Estimates, from a fitted model

For each compound: ML-estimated index of refraction; ML-estimated band gap [eV]; ML-estimated melting point [K]; ML-estimated highest phonon frequency [cm⁻¹]
triclinic Na2MgP2O7 (No. 2), 1.53, 7.0, 1170, 1200
KZnCl3, 1.62, 6.0, 582, 320
tetragonal YTeIO3 (No. 129), 2.08, 3.3, 1356, 720
LiGaI4, 2.05, 3.4, 609, 310
Ca3Lu2N23Sn12Y3, 2.63, 2.1, 1825, 720
Cd1.45In1.1Sn0.45O3.97S0.03, 2.11, 2.8, 1678, 650
CsBrCl2, 1.68, 3.0, 446, 330
Li1.9K0.1PtO3, 2.28, 2.2, 1309, 610